Predictions of a model fitted to DFT for known or invented materials (not first-principles results).

Ni$_{3}$Pt$_{13}$ (Amm2, No. 38), (100) surface; an ML model of the study of adsorption in HSE06+D4 (starting from r²SCAN's structures); adsorption energy of OH by HSE06+D4 0.39 eV
Ga$_{3}$Se$_{4}$ (Pnma, No. 62), (101) surface; ML-r2SCAN; adsorption energy of H2O by r2SCAN -0.77 eV
GdGe2PtRh7 (P2), (001) surface; ML-RPBE; adsorption energy of CO by RPBE -1.86 eV
NiZnSn (F-43m), (110) surface; ML-RPBE; adsorption energy of H by RPBE -0.18 eV
RhInSn (Fmmm), (010) surface; ML-RPBE; adsorption energy of H by RPBE -0.06 eV
MgAg3 (I4/mmm), (112) surface; ML-r2SCAN; adsorption energy of NH3 by r2SCAN -0.74 eV
LuNi2Ge2 (I4/mmm), (001) surface; ML-RPBE; adsorption energy of N by RPBE -0.52 eV
CaY5Al3 (Pnma), (011) surface; ML-r2SCAN; adsorption energy of O by r2SCAN -3.76 eV
Ce3SbS3 (P213), (100) surface; ML-RPBE; adsorption energy of N by RPBE -0.46 eV
Fe$_{3}$Ni$_{2}$Ge$_{3}$ (P6$_{3}$/mcm, No. 193), (10$\bar{1}$2) surface; ML-RPBE; adsorption energy of CH3 by RPBE 0.63 eV
Mo3CrRh4 (I4/mmm), (112) surface; ML-RPBE; adsorption energy of O by RPBE -1.22 eV
LaMg$_{11}$Cd (C2/m, No. 12), (111) surface; ML-RPBE; adsorption energy of H by RPBE -0.32 eV
HgB$_{4}$Sb$_{4}$Te (R3m, No. 160), (11$\bar{2}$0) surface; an ML model of the study of adsorption in HSE06 (starting from r²SCAN's structures); adsorption energy of H by HSE06 -0.27 eV
C15b CaMgNi$_{4}$, (100) surface; ML-BEEF-vdW, on RPBE's structures; adsorption energy of N by BEEF-vdW -0.56 eV
Ag$_{2}$CdSiTe$_{2}$S$_{2}$ (C2, No. 5), (201) surface; an ML model of the study of adsorption in HSE06 (starting from r²SCAN+rVV10's structures); adsorption energy of H by HSE06 0.55 eV
CuIrTe$_{2}$ (R$\bar{3}$m, No. 166), (10$\bar{1}$1) surface; ML-BEEF-vdW, on RPBE's structures; adsorption energy of C by BEEF-vdW 3.55 eV
HfGeO$_{4}$ (I4$_{1}$/a, No. 88), (001) surface; ML-r2SCAN; adsorption energy of H by r2SCAN 0.64 eV
Pd$_{13}$Au$_{3}$ (Amm2, No. 38), (111) surface; an ML model of the study of adsorption in HSE06+D4 (starting from r²SCAN's structures); adsorption energy of H by HSE06+D4 -0.89 eV
V$_{3}$AuBi$_{8}$ (R$\bar{3}$, No. 148), (01$\bar{1}$2) surface; ML-RPBE; adsorption energy of OOH by RPBE 3.23 eV
ScHf$_{15}$N$_{8}$ (Imm2, No. 44), (311) surface; ML-RPBE; adsorption energy of S by RPBE -3.66 eV
FeAsN (P2$_{1}$3, No. 198), (100) surface; ML-RPBE; adsorption energy of O by RPBE 0.87 eV
Dy$_{6}$In$_{2}$C (Fm$\bar{3}$m, No. 225), (100) surface; ML-r2SCAN; adsorption energy of H by r2SCAN -1.15 eV
NaTl2UCl6 (No. 12), (0 0 1)-oriented surface; an ML model of the study of adsorption in HSE06+D4 (starting from r²SCAN's structures); adsorption energy of CO by HSE06+D4 -0.30 eV
MgPt$_{6}$Ge (P4/mmm, No. 123), (101) surface; an ML model of the study of adsorption in HSE06+D4 (starting from r²SCAN's structures); adsorption energy of H by HSE06+D4 -0.82 eV